These calculated values have been blurred a little, so none is exact.

Property: highest transition state energy for dopant hopping; system: vanadium migration by the vacancy mechanism in Rh (Fm-3m, fcc, on Rh's site, paired with a vacancy of Rh); approximate r²SCAN value: 1.1 eV.
For diffusion of zinc-site beryllium via zinc vacancies in zinc blende ZnS (charge state -2), the approximate HSE highest transition state energy for dopant hopping is about 1.5 eV.
The short answer is that the approximate r²SCAN highest transition state energy for dopant hopping for Mo migration by the vacancy mechanism in Pt (Fm-3m, fcc, on Pt's site, paired with a vacancy of Pt) is 2.67 eV.
Density functional theory with approximate HSE puts the highest transition state energy for dopant hopping for C migration by the vacancy mechanism in TiO2 (I41/amd, anatase, on O's site, paired with a vacancy of O, charge 0) at about 0.9 eV.
Going by approximate r²SCAN, the highest transition state energy for dopant hopping for diffusion of iridium-site cobalt via iridium vacancies in Ir should be 0.80 eV.
Question: For diffusion of oxygen-site carbon via oxygen vacancies in rutile TiO2 (charge state 0) (remark: The test that the top is a first-order saddle didn't settle), what is the highest transition state energy for dopant hopping in approximate r²SCAN? Answer: about 1.42 eV.
The approximate r²SCAN value of the highest transition state energy for dopant hopping for diffusion of oxygen-site chlorine via oxygen vacancies in monoclinic ZrO2 (charge state +3) is 1.69 eV.
